Q: What does ML-r²SCAN shifted to the HSE06 gap give for NaInIr₄S₈ (F4̄3m)?
A: The estimated energy difference ΔE (absorption onset minus band gap) is 0.147 eV.

Q: What does ML-r²SCAN+rVV10 shifted to the HSE06 gap give for HgAl₂Cl₈ (C2/m)?
A: The estimated energy difference ΔE (absorption onset minus band gap) is 0.223 eV.

Q: What does ML-r²SCAN+rVV10 shifted to the HSE06 gap give for Be₆H₁₂N₂Mg₂ (P2₁/c)?
A: The estimated energy difference ΔE (absorption onset minus band gap) is 0.317 eV.

Task: estimate the ML-r²SCAN shifted to the HSE06 gap result for Tl₂CaCl₂F₂ (I4/mmm).
Answer: estimated energy difference ΔE (absorption onset minus band gap) 0.143 eV

Q: What does ML-r²SCAN+rVV10 shifted to the HSE06 gap give for Na₂SbAsTe₄ (P2/m)?
A: The estimated energy difference ΔE (absorption onset minus band gap) is 0.450 eV.

Task: estimate the ML-r²SCAN shifted to the HSE06 gap result for Mg₂Cu₂YF₁₁ (P3₂).
Answer: estimated energy difference ΔE (absorption onset minus band gap) 0.027 eV

Task: estimate the ML-r²SCAN+U shifted to the HSE06 gap result for Sr₂GeF₇ (P2₁/c).
Answer: estimated energy difference ΔE (absorption onset minus band gap) 0.243 eV

Task: estimate the ML-r²SCAN shifted to the HSE06 gap result for Na2Sb4O7 (Pca21).
Answer: estimated energy difference ΔE (absorption onset minus band gap) 0.245 eV

Task: estimate the ML-r²SCAN shifted to the HSE06 gap result for Pr₆N₃Se₄Br (Pnma) (remark: 4f levels left out).
Answer: estimated energy difference ΔE (absorption onset minus band gap) 0.346 eV

Task: estimate the ML-r²SCAN shifted to the HSE06 gap result for Rb2BaPuO4 (P2/m).
Answer: estimated energy difference ΔE (absorption onset minus band gap) 0.238 eV

Q: What does ML-r²SCAN shifted to the HSE06 gap give for Ca₃Cu₃I₄O₄ (P222₁)?
A: The estimated energy difference ΔE (absorption onset minus band gap) is 0.162 eV.

Q: What does ML-r²SCAN shifted to the HSE06 gap give for RbInH4 (I41/a)?
A: The estimated energy difference ΔE (absorption onset minus band gap) is 0.139 eV.